The (10-14) surface of Zn5N3 [R-3] was studied in ML-r2SCAN, where its work function equals 4.29 eV.